Surrogate-model predictions for materials that may not exist.

ordered In$_{0.5}$Ga$_{0.5}$P (space group R3m, no. 160), point defect $\mathrm{N_{P}}$, growth conditions giving the lowest defect formation energy
functional: ML-r²SCAN with HSE06 band edges
remark: further charges may be stable
defect formation energy of the 0 charge state for E$_{F}$ at the valence band edge: 1.16 eV

Mn3Hf (space group I41/amd)
functional: ML-r2SCAN
ρ$_{0λ}$ along the best axis: 19.0 ×10⁻¹⁶ Ω m²

Sb32Ru3Pt4Rh9 (space group Pm)
functional: ML-r²SCAN+rVV10
cohesive energy with SOC: 4.10 eV atom⁻¹

Si36H30Cl2MnO2P2 (space group P1)
functional: ML-r²SCAN+rVV10 shifted to the HSE06 gap
photovoltaic efficiency limit of a 0.5 μm film from direct optical transitions: 14.2 %